Crystal	Functional	Remark	Interface separation energy [J m⁻²]
Au(001) on BaSO4(001) (baryte structure)	ML-r²SCAN+rVV10	this method failed a lab check	0.44
Pt(001) on HfC(001) (rock salt structure)	ML-r²SCAN+rVV10	this method failed a lab check	3.70